Ra(OH)Cl·2H2O (P4/nmm), neutral chlorine monovacancy (V_{Cl}), Cl-rich
functional: ML-r²SCAN
defect formation enthalpy ΔHf: 4.41 eV

Na5CoO2S (P4/mmm), neutral O vacancy, O-rich
functional: ML-r²SCAN
defect formation enthalpy ΔHf: 5.38 eV

WZn13Pd2Al4 (P4/m), neutral aluminum monovacancy (V_{Al}), Al-rich
functional: ML-r²SCAN
defect formation enthalpy ΔHf: 1.08 eV

Zr6NbN8 (P4_332), neutral niobium monovacancy (V_{Nb}), Nb-rich
functional: ML-r²SCAN
defect formation enthalpy ΔHf: 1.94 eV

Al9Mg3O2 (P-3m1), neutral oxygen monovacancy (V_{O}), O-rich
functional: ML-r²SCAN
defect formation enthalpy ΔHf: 5.21 eV

SrAgZn (P-6m2), neutral zinc monovacancy (V_{Zn}), Zn-rich
functional: ML-r²SCAN
defect formation enthalpy ΔHf: 0.72 eV

BiGe4K5 (Immm), neutral bismuth monovacancy (V_{Bi}), Bi-rich
functional: ML-r2SCAN+rVV10
defect formation enthalpy ΔHf: 1.33 eV

V3MnFe2C (Fd-3m), neutral iron monovacancy (v_{Fe}), Fe-rich
functional: ML-r²SCAN
defect formation enthalpy ΔHf: 1.97 eV

Sr2ScAlO5 (Ima2), neutral Sr vacancy, Sr-rich
functional: ML-r²SCAN
defect formation enthalpy ΔHf: 8.45 eV

CdAlSbSe (R3m), neutral selenium monovacancy (V_{Se}), Se-rich
functional: ML-r²SCAN
defect formation enthalpy ΔHf: 3.28 eV

Zn5TeSe4 (R-3m), neutral Se vacancy, Se-rich
functional: ML-r2SCAN+rVV10
defect formation enthalpy ΔHf: 3.21 eV

La6PtAs2 (P-62m), neutral lanthanum monovacancy (V_{La}), La-rich
functional: ML-r²SCAN
defect formation enthalpy ΔHf: 1.31 eV

V6CrFe (Cmmm), neutral V vacancy, V-rich
functional: ML-r²SCAN
defect formation enthalpy ΔHf: 2.70 eV

Rh2TiSn (Pmma), neutral Rh vacancy, Rh-rich
functional: ML-r²SCAN
defect formation enthalpy ΔHf: 1.32 eV

Y3Au2Ge4 (C2/m), neutral germanium monovacancy (V_{Ge}), Ge-rich
functional: ML-r²SCAN
defect formation enthalpy ΔHf: 1.10 eV

InAlTe2 (I-42d), neutral Al vacancy, Al-rich
functional: ML-r2SCAN+rVV10
defect formation enthalpy ΔHf: 1.77 eV